| Compound | Symmetry | Functional | Enthalpy of formation [eV/atom] |
|---|---|---|---|
| Hf3RhIn3Ge2 | P21/c | ML-r2SCAN meta-GGA | -0.5 |
| Ag3RhCa4 | R-3m | ML-r2SCAN meta-GGA | -0.3 |
| Ni2LaCu3 | C2/m | ML-r2SCAN+rVV10 | -0.1 |
| Ti2Ni4P3 | Amm2 | ML-r2SCAN+rVV10 | -0.9 |
| Sc2Ti2PN3 | P63/mmc | ML-DFT (PBEsol) | -1.8 |
| Fe4GeAs | P-62m | ML-r2SCAN meta-GGA | 0.0 |
| Al2Pd5Pu | I4/mmm | ML-r2SCAN meta-GGA | -0.8 |
| Mo8Rh8CoSr7O48 | P1 | ML-HSE06 hybrid DFT | -1.8 |